A fitted model's guesses (not calculations).

Ag6TiSbS8 (F-43m, no. 216)
functional: ML-r2SCAN
remark: without LO-TO splitting
top optical phonon: 390 cm⁻¹

Cs2MnCl6 (Fm-3m, no. 225)
functional: ML-r2SCAN+rVV10
remark: without LO-TO splitting
top optical phonon: 332 cm⁻¹

Cs2RuCl2F4 (Fmmm)
functional: ML-r2SCAN
remark: without LO-TO splitting
top optical phonon: 554 cm⁻¹

Al3V2Co6Ir (Fm-3m, no. 225)
functional: ML-r2SCAN
remark: without LO-TO splitting
top optical phonon: 363 cm⁻¹

LuRuO4Cl (P-1, no. 2)
functional: ML-r2SCAN
remark: without LO-TO splitting
top optical phonon: 905 cm⁻¹

CsNi2CoO6 (Cmcm, no. 63)
functional: ML-r2SCAN+U
remark: without LO-TO splitting
top optical phonon: 684 cm⁻¹

CdZnAsP (P212121, no. 19)
functional: ML-r2SCAN
remark: without LO-TO splitting
top optical phonon: 345 cm⁻¹

LiInF4 (I41/a, no. 88)
functional: ML-r2SCAN
remark: without LO-TO splitting
top optical phonon: 534 cm⁻¹

CrO(NbO4) (P4/n, no. 85)
functional: ML-r2SCAN+rVV10
remark: without LO-TO splitting
top optical phonon: 999 cm⁻¹

LiBaMgSiN3 (C2/m, no. 12)
functional: ML-r2SCAN
remark: without LO-TO splitting
top optical phonon: 869 cm⁻¹

CdHfBr6 (R-3, no. 148)
functional: ML-PBE0
remark: without LO-TO splitting
top optical phonon: 217 cm⁻¹

CrK2F6 (R3m, no. 160)
functional: ML-r2SCAN+U+rVV10
remark: without LO-TO splitting
top optical phonon: 659 cm⁻¹

Rb2BiSbPbF10 (P21, no. 4)
functional: ML-r2SCAN
remark: without LO-TO splitting
top optical phonon: 513 cm⁻¹

Be3Ac2Si3O12 (Ia-3d, no. 230)
functional: ML-r2SCAN
remark: without LO-TO splitting
top optical phonon: 1014 cm⁻¹

BiAsO3 (P21/c, no. 14)
functional: ML-r2SCAN+D4
remark: without LO-TO splitting
top optical phonon: 735 cm⁻¹

Ti3PbO8 (Cmmm)
functional: ML-r2SCAN
remark: without LO-TO splitting
top optical phonon: 777 cm⁻¹

Sn2GeO6 (P321, no. 150)
functional: ML-r2SCAN
remark: without LO-TO splitting
top optical phonon: 771 cm⁻¹

Ni3CoSe4 (P-43m)
functional: ML-r2SCAN
remark: without LO-TO splitting
top optical phonon: 275 cm⁻¹

ZnFeGaO4 (C2/c, no. 15)
functional: ML-r2SCAN+U
remark: without LO-TO splitting
top optical phonon: 674 cm⁻¹

Nb10Ga5Sb9 (P-1, no. 2)
functional: ML-r2SCAN
remark: without LO-TO splitting
top optical phonon: 280 cm⁻¹

NaPdHfO5 (P-1)
functional: ML-r2SCAN
remark: without LO-TO splitting
top optical phonon: 781 cm⁻¹

SrMg4O5 (Immm, no. 71)
functional: ML-r2SCAN
remark: without LO-TO splitting
top optical phonon: 640 cm⁻¹

Sr2La4Bi3O4Te (P4/mmm, no. 123)
functional: ML-r2SCAN
remark: without LO-TO splitting
top optical phonon: 428 cm⁻¹

Zn3InBiF12 (P21/c, no. 14)
functional: ML-r2SCAN
remark: without LO-TO splitting
top optical phonon: 542 cm⁻¹